Estimates, from a fitted model

# ML-estimated volume per atom [Å³ per atom]; ML-estimated polycrystalline shear modulus [GPa]
MnHg2H4N3O2 12.08 15.5
TeS2O9 13.51 17.4
Ba3Sc2Cu5O11 [No. 216] 13.27 57
Ga0.75Al0.25 18.62 30.1
CaCIBrO 27.0 8.0
K2CoBrO2 22.9 11.0
Au2AsCl2 23.7 9.0